Neural-network predictions for real and hypothetical materials (not simulated directly)

We ran ML-r2SCAN+rVV10 on a film of Co2FeSi(111) on NiB7(011) [Imma] (remark: this method failed a lab check) and found that its work of separation W_sep is 4.3 J/m^2.

We ran ML-r2SCAN+rVV10 on a film of CaGeN2(110) on Ba2ZnAs2(010) (remark: this method failed a lab check) and found that its work of separation W_sep is 1.0 J/m^2.

We ran ML-r2SCAN+rVV10 on Pbcn Mo2C(010) on Ibam Ti6Ge5(010) (remark: this method failed a lab check) and found that its work of separation W_sep is 4.1 J/m^2.

When a film of 1T'-MoTe2(001) on Pd3B(010) is calculated with ML-r2SCAN+rVV10 (remark: this method failed a lab check), the work of separation W_sep is 1.4 J/m^2.